Values estimated by a neural network for materials that may not exist (not first-principles results).

With ML-DFT (r2SCAN), we obtain for ordered Ta<sub>0.5</sub>Nb<sub>0.5</sub>Sn<sub>2</sub> (I4/mcm, No. 140) a shear modulus of 61 GPa.
With ML-HSE06+SOC, we obtain for the Mg<sub>0.6875</sub>Cd<sub>0.3125</sub>Te/Mg<sub>0.4375</sub>Cd<sub>0.5625</sub>Te heterojunction (substrate: Hg<sub>0.25</sub>Mg<sub>0.75</sub>Te(001)) (remark: this method failed a lab check) an electron barrier from the first layer into the second of -0.2 eV.
Calculations on the RhO<sub>2</sub>/InGaP<sub>2</sub>(001) contact with ML-r2SCAN with HSE06 band edges (remark: this method failed a lab check) yield an electron barrier of 1.1 eV.
Calculations on a cubic Co<sub>2</sub>FeAl(110)/cubic CrN(100) junction with ML-r2SCAN+rVV10 (remark: this method failed a lab check) yield a work of separation of 2.6 J/m².
Calculations on a vacancy on the Y sublattice (V<sub>Y</sub>) in YAsS<sub>2</sub> (Pnma, No. 62) (defect formation energy minimized over growth conditions) with ML-r2SCAN with HSE06 band edges (remark: further charges may be stable) yield a formation energy with Fermi level in mid gap of 1.6 eV.
With ML-DFT (r2SCAN), we obtain for melt-quenched amorphous Te<sub>0.42</sub>Ge<sub>0.33</sub>Se<sub>0.25</sub> (remark: a learned potential made the glass) a static dielectric constant of 18.
With ML-r2SCANh, we obtain for LiHf<sub>15</sub>O<sub>32</sub> (P-4m2, No. 115) a predicted band gap of 0.4 eV.
With ML-DFT (r2SCAN), we obtain for amorphous Si48B52 (remark: a learned potential made the glass; the modulus is about 15% above a fully relaxed glass's) a Young's modulus of 128 GPa.